Estimates for ideal, clean interfaces

Task: estimate the ML-r²SCAN+rVV10 result for Pd2Si(0001) with a Ca(111) overlayer.
Answer: separation work 2.95 J m⁻²

Q: What does ML-r²SCAN+rVV10 give for P63/mmc Zr(10-11) on P63/mmc Ti(10-10)?
A: The separation work is 3.92 J m⁻².

Q: What does ML-r²SCAN+rVV10 give for BaGeF6(01-12) with a ScAlN2(110) [wurtzite (10-10)] overlayer?
A: The separation work is 1.08 J m⁻².

Q: What does ML-r²SCAN+rVV10 give for tetragonal ZrO2(001) with a NdTe(100) overlayer (remark: this method failed a lab check: work of separation)?
A: The separation work is 0.95 J m⁻².